According to ML-r2SCAN, monoclinic BeSnSiO5 [P2_1/m] has a hole effective mass mh* of 2.9 m0.

At the ML-r2SCAN+rVV10 level, orthorhombic CaHgGeSe4 [Ama2] shows a hole effective mass mh* of 0.8 m0.

According to ML-r2SCAN, tetragonal LaBi2BO6 [P4/nmm] has a hole effective mass mh* of 1.3 m0.

At the ML-r2SCAN+rVV10 level, rhombohedral YHS2 [R3m] shows a hole effective mass mh* of 1.1 m0.